Estimated by a model fitted to DFT

{"compound": "rhombohedral perovskite LaAlO3", "system": "strontium replacing lanthanum next to scandium replacing aluminum (Sr_La–Sc_Al)", "method": "ML-estimated HSE06", "binding energy (positive if they attract) (Fermi level at the conduction band's bottom) [eV]": 0.02}
{"compound": "wurtzite GaN", "space_group": "P63mc", "system": "Sc on Ga's site next to Ti on Ga's site", "method": "ML-HSE06", "binding energy (positive if they attract) (Sc_Ga(0) + Ti_Ga(0) → Sc_Ga–Ti_Ga(0)) [eV]": 0.13}
{"compound": "diamond cubic Si", "system": "substitutional ruthenium impurity next to a substitutional indium impurity (Ru_Si–In_Si)", "method": "ML-estimated HSE06", "binding energy (positive if they attract) (In_Si(-1) + Ru_Si(+2) → In_Si–Ru_Si(+1)) [eV]": 1.36}
{"compound": "zinc blende GaAs", "space_group": "F-43m, No. 216", "system": "selenium replacing arsenic next to niobium replacing gallium (Se_As–Nb_Ga)", "method": "ML-HSE06", "binding energy (positive if they attract) (between neutral defects) [eV]": 0.34}
{"compound": "β-Si3N4", "space_group": "P6_3/m, No. 176", "system": "scandium replacing silicon next to boron replacing silicon (Sc_Si–B_Si)", "method": "estimated HSE06", "binding energy (positive if they attract) (B_Si(0) + Sc_Si(+1) → B_Si–Sc_Si(+1)) [eV]": 1.11}
{"compound": "monoclinic HfO2", "space_group": "P2_1/c, No. 14", "system": "chromium at an interstitial site next to zirconium replacing hafnium (Cr_i–Zr_Hf)", "method": "estimated HSE06", "binding energy (positive if they attract) (Zr_Hf(0) + Cr_i(-1) → Zr_Hf–Cr_i(-1)) [eV]": 0.15}
{"compound": "monoclinic InGaZnO4", "space_group": "P2/m", "system": "substitutional boron impurity at the zinc site neighboring a substitutional aluminum impurity at the zinc site, an ordered alloy", "method": "ML-HSE06", "binding energy (positive if they attract) (Fermi level at the conduction band's bottom) [eV]": -0.21}
{"compound": "monoclinic ZrO2", "space_group": "P21/c", "system": "interstitial N next to interstitial O", "method": "surrogate HSE06", "binding energy (positive if they attract) (N_i(+2) + O_i(0) → N_i–O_i(+2)) [eV]": 0.6}
{"compound": "c-In2O3", "system": "missing indium atom next to phosphorus replacing oxygen (V_In–P_O)", "method": "ML-estimated HSE06", "binding energy (positive if they attract) (Fermi level at the host's own trapped hole's level) [eV]": 4.15}
{"compound": "4H-SiC", "system": "missing silicon atom next to arsenic replacing carbon (V_Si–As_C)", "method": "ML-estimated HSE06", "binding energy (positive if they attract) (As_C(+1) + v_Si(-4) → As_C–v_Si(-3)) [eV]": 4.03}
{"compound": "alpha-quartz SiO2", "system": "lithium at an interstitial site next to fluorine replacing oxygen (Li_i–F_O)", "method": "ML-HSE06", "binding energy (positive if they attract) (F_O(+1) + Li_i(+1) → F_O–Li_i(+2)) [eV]": -1.11}
{"compound": "wurtzite AlN", "space_group": "P6_3mc, No. 186", "system": "hydrogen at an interstitial site next to manganese replacing aluminum (H_i–Mn_Al)", "method": "ML-predicted HSE06", "binding energy (positive if they attract) (Mn_Al(-1) + H_i(-1) → Mn_Al–H_i(-2)) [eV]": -0.38}
{"compound": "corundum (Al2O3)", "system": "yttrium replacing aluminum next to hafnium replacing aluminum (Y_Al–Hf_Al)", "method": "ML-estimated HSE06", "binding energy (positive if they attract) (between neutral defects) [eV]": 0.5}
{"compound": "diamond-cubic Ge", "system": "iron at an interstitial site next to a substitutional indium impurity (Fe_i–In_Ge)", "method": "ML-HSE06", "binding energy (positive if they attract) (Fermi level at the valence band's top) [eV]": 0.47}
{"compound": "β-Ga2O3", "system": "native gallium interstitial next to fluorine replacing oxygen (Ga_i–F_O)", "method": "ML-HSE06", "binding energy (positive if they attract) (F_O(+1) + Ga_i(+1) → F_O–Ga_i(+2)) [eV]": -0.11}
{"compound": "2H-MoS2", "space_group": "P6_3/mmc, No. 194", "system": "magnesium replacing molybdenum next to arsenic replacing sulfur (Mg_Mo–As_S)", "method": "ML-estimated HSE06", "binding energy (positive if they attract) (Fermi level at mid-gap) [eV]": 0.3}
{"compound": "CuAu-I ordered InGaAs2", "space_group": "P-4m2, No. 115", "system": "carbon replacing arsenic next to carbon replacing arsenic (C_As–C_As), modeled as an ordered alloy", "method": "surrogate HSE06", "binding energy (positive if they attract) (Fermi level at the conduction band's bottom) [eV]": -0.48}